Estimates from a network trained on simulations for real and hypothetical materials:

* Ni2Ga5Sc5ZrN (space group P1): ML-r2SCAN bulk modulus 109 GPa
* Rb2YNpSe4 (space group P2/m): ML-r2SCAN+rVV10 mean electron mass 0.50 m_e
* IrNiCoV (space group Imm2): ML-r2SCAN estimated band gap 0.00 eV
* β-AlGaO3/β-AlIn0.5Ga0.5O3 on β-Al0.5Ga1.5O3(−201): an ML model of a dielectric-dependent hybrid with spin–orbit coupling (remark: this method failed a lab check) electron barrier from the first layer into the second -0.64 eV
* AlHg2AgS4 (space group I-42m), Ni_Al: ML-HSE06 (remark: further charges may be stable) transition level above valence band (0/-1) 0.58 eV
* CsNaTcBr6 (space group P-31c): ML-r2SCAN+rVV10 mean electron mass 15.4 m_e
* Mn6CaGe6 (space group P6/mmm): ML-PBEsol estimated band gap 0.00 eV
* W3KCl9 (space group P-31m): ML-r2SCAN+U and PBEsol+U electronic permittivity 3.81